Hf6Zn5Sn (space group Cmmm) / ML-r2SCAN meta-GGA / estimated bandgap energy: 0.00 eV
MgSn2HgO6 (space group C2/c) / ML-r2SCAN meta-GGA / estimated bandgap energy: 1.47 eV